{"formula": "Mg7MnNi4Pd28N24", "sg": "P-3m1", "case": "(10-12) surface", "xc": "ML-r2SCAN", "work function [eV]": 4.65}
{"formula": "tetragonal Cs3Tl2I7", "sg": "I4/mmm, No. 139", "case": "(110) facet", "xc": "ML-r²SCAN+rVV10", "work function [eV]": 5.24}